Compound; Space group; Case; Functional; Energy to exchange two nearby atoms [eV]
ZrNb5C6; C2/m; Nb–Zr antisite pair, charge: 0; ML-r2SCAN; -0.1